P21/m Ta2Se3(10-1) on P21/c LaTaO4(011); ML-r²SCAN+rVV10 (remark: this method failed a lab check); work of separation 0.58 J m⁻²
Pt(111) on InPO4(001); ML-r²SCAN+rVV10 (remark: this method failed a lab check); work of separation 1.52 J m⁻²
CdTe(110) on Ta3S2(010); ML-r²SCAN+rVV10 (remark: this method failed a lab check); work of separation 0.27 J m⁻²
CaTe(100) on CaSe(100); ML-r²SCAN+rVV10 (remark: this method failed a lab check); work of separation 0.61 J m⁻²
TaTe4(100) on Cu3Au(110); ML-r²SCAN+rVV10 (remark: this method failed a lab check); work of separation 1.34 J m⁻²
AlInN2(100) [wurtzite (11-20)] on DyCl3(010); ML-r²SCAN+rVV10 (remark: this method failed a lab check); work of separation 0.28 J m⁻²
Im-3m W(110) on Fd-3m Ge(111), fit 3; ML-r²SCAN+rVV10 (remark: this method failed a lab check); work of separation 3.24 J m⁻²
Cu3Al(100) on Ru(10-10); ML-r²SCAN+rVV10 (remark: this method failed a lab check); work of separation 4.33 J m⁻²
AgInS2(101) on Y3Ge4(001); ML-r²SCAN+rVV10 (remark: this method failed a lab check); work of separation 1.63 J m⁻²
Pm-3m NiAl(110) on Pm-3m CsPbCl3(100); ML-r²SCAN+rVV10 (remark: this method failed a lab check); work of separation 0.54 J m⁻²
F-43m GaP(111)B on Pmn21 Cu2CdSiSe4(010); ML-r²SCAN+rVV10 (remark: this method failed a lab check); work of separation 0.81 J m⁻²
AlInAs2(001) [zincblende (100)] on La2Sn2O7(100); ML-r²SCAN+rVV10 (remark: this method failed a lab check); work of separation 1.77 J m⁻²
GeAsSe(001) on CuGaS2(101), coincidence cell 2; ML-r²SCAN+rVV10 (remark: this method failed a lab check); work of separation 0.28 J m⁻²
NaCl(100) on NaTmS2(10-14); ML-r²SCAN+rVV10 (remark: this method failed a lab check); work of separation 0.63 J m⁻²
Ti2AlC(0001) on Tb(10-11); ML-r²SCAN+rVV10 (remark: this method failed a lab check); work of separation 2.95 J m⁻²
MgPd(111) on InGaO3(0001), coincidence cell 4; ML-r²SCAN+rVV10 (remark: this method failed a lab check); work of separation 1.87 J m⁻²